Surrogate-model predictions for materials that may not exist (not simulated directly):

ML-r2SCAN+rVV10 predicts that the SrThN₂ (011̄2) surface (R3̄m, #166) has an ionization potential of 2.55 eV.
ML-r2SCAN+rVV10 gives the PbSe (100) surface (Fm3̄m, #225) an ionization potential of 4.59 eV.
ML-r²SCAN predicts that the Li₂Ge₂O₅ (101) surface (Imm2, #44) has an ionization potential of 6.62 eV.
ML-r²SCAN gives the K₂NiH₄ (001) surface (P1̄, #2) an ionization potential of 3.17 eV.
ML-r²SCAN predicts that the (10-2) surface of Rb3GaO4 (P21/c) has an ionization potential of 2.92 eV.
ML-r²SCAN gives the AcSmY₄Cu₂O₁₂ (111̄) surface (P1̄, #2) (remark: 4f levels left out) an ionization potential of 5.66 eV.
ML-r2SCAN+U+rVV10 predicts that the MgCr₂O₆ (100) surface (C2/m, #12) has an ionization potential of 7.24 eV.
ML-r2SCAN+rVV10 predicts that the (130) surface of BaSrZnP2 (Cmc21) has an ionization potential of 3.10 eV.
ML-r2SCAN+U gives the Sn₅W₈O₂₂ (0001) surface (P3̄m1, #164) an ionization potential of 5.25 eV.
ML-r²SCAN gives the (001) surface of K2Mg3SiAs4 (Ibam) an ionization potential of 2.54 eV.
ML-r²SCAN gives the In₂Ge₃SiS₂ (101̄0) surface (P3m1, #156) an ionization potential of 5.00 eV.
ML-r2SCAN+rVV10 gives the (001) face of AgBi₂O₂(AsO₄) (P2₁, #4) an ionization potential of 5.61 eV.
ML-r2SCAN+rVV10 predicts that the BaSe (100) surface (Fm3̄m, #225) has an ionization potential of 4.48 eV.
ML-r2SCAN+rVV10 gives the BaYBSe₄ (001) surface (P2₁/m, #11) an ionization potential of 3.19 eV.
ML-r2SCAN+U predicts that the Pb₂TiO₄ (0001) surface (R3̄m, #166) has an ionization potential of 4.82 eV.
ML-r2SCAN+U+rVV10 predicts that the (0001) face of CoNi₂GeO₃(AsO₄) (R3̄, #148) has an ionization potential of 5.63 eV.
ML-r2SCAN+rVV10 gives the Ca₂SnTe₃ (011̄4) surface (P3̄m1, #164) an ionization potential of 4.36 eV.
ML-r²SCAN gives the (100) surface of BaCuPdF6 (C2) an ionization potential of 6.28 eV.
ML-r2SCAN+U gives the BaNiCrF₇ (001) surface (P2₁/c, #14) an ionization potential of 6.37 eV.
ML-r²SCAN predicts that the GaAl₂P₃ (010) surface (Imm2, #44) has an ionization potential of 5.90 eV.
ML-r2SCAN+rVV10 gives the Ba₄Nd₄Cu₃Te₁₂Au (130) surface (Cmcm, #63) (remark: 4f levels left out) an ionization potential of 4.29 eV.
ML-r2SCAN+U predicts that the Be₂CaAl₂GeO₈ (100) surface (P2₁/m, #11) has an ionization potential of 6.19 eV.
ML-r2SCAN+rVV10 predicts that the Rb₂W₄O₈I₃Br₇ (100) surface (P1̄, #2) has an ionization potential of 6.22 eV.
ML-r2SCAN+rVV10 predicts that the Rb₃LiU₃S₈ (011̄8) surface (R3̄m, #166) has an ionization potential of 3.69 eV.
ML-r2SCAN+rVV10 gives the (101) surface of PbZnF4 (P4/mmm) an ionization potential of 7.22 eV.
ML-r²SCAN predicts that the (011) surface of Rb2KAlO3 (Cmme) has an ionization potential of 2.45 eV.
ML-r²SCAN predicts that the Co₂F₅ (010) surface (Ibam, #72) has an ionization potential of 7.71 eV.
ML-r²SCAN predicts that the Y₂Mg₃P₄ (201̄) surface (P2/m, #10) has an ionization potential of 4.25 eV.
ML-r2SCAN+rVV10 gives the (100) surface of Cs2ScGaHg2Se6 (P-1) an ionization potential of 4.75 eV.
ML-r²SCAN gives the Ca₂CuNbO₆ (111) surface (Fm3̄m, #225) an ionization potential of 5.54 eV.
ML-r²SCAN predicts that the (10-1) surface of Bi3AlTa12S36 (Cm) has an ionization potential of 5.88 eV.
ML-r²SCAN gives the K₂In₂As₃ (312̄) surface (C2/m, #12) an ionization potential of 3.58 eV.